Rough figures, taken from calculations and perturbed at random

approximate HSE06 hybrid DFT run on corundum (Al2O3), nearest-neighbor C_O–Hf_Al pair (remark: C_O–Hf_Al(+5) may not be converged; C_O–Hf_Al(+4) may not be converged; the host may rearrange around C_O–Hf_Al(+4); the host may rearrange around C_O–Hf_Al(+5)) finished: trap depth E_c − E_t (+5/+4) = 6.65 eV
approximate HSE06 hybrid DFT run on anatase TiO2 (I41/amd), nearest-neighbor Al_Ti–Nb_Ti pair finished: trap depth E_c − E_t (+1/0) = 2.9 eV
approximate HSE06 hybrid DFT run on o-HfO2 (Pca21), nearest-neighbor N_O–Ta_Hf pair (remark: some electrons of N_O–Ta_Hf(-3) may be the host's own; some electrons of N_O–Ta_Hf(-4) may be the host's own) finished: trap depth E_c − E_t (-3/-4) = 0.31 eV
approximate HSE06 hybrid DFT run on wurtzite GaN (P63mc), nearest-neighbor Cd_Ga–Mg_Ga pair finished: trap depth E_c − E_t (-1/-2) = 2.09 eV
approximate HSE06 hybrid DFT run on CuAu-type InGaAs2, V_In, long-range-ordered alloy (remark: v_In can rearrange into a lower defect) finished: trap depth E_c − E_t (0/-1) = 0.36 eV
approximate HSE06 hybrid DFT run on InGaZnO4 (P2/m), nearest-neighbor N_O–Zn_Ga pair, long-range-ordered alloy (remark: N_O–Zn_Ga(+3) may not be converged; the host may rearrange around N_O–Zn_Ga(+2)) finished: trap depth E_c − E_t (+3/+2) = 1.45 eV
approximate HSE06 hybrid DFT run on β-Ga2O3 (C2/m), nearest-neighbor Fe_Ga–Mg_Ga pair finished: trap depth E_c − E_t (+1/0) = 3.86 eV
approximate HSE06 hybrid DFT run on HfZrO4 (Pc), nearest-neighbor Al_Hf–W_Hf pair, long-range-ordered alloy finished: trap depth E_c − E_t (0/-1) = 2.75 eV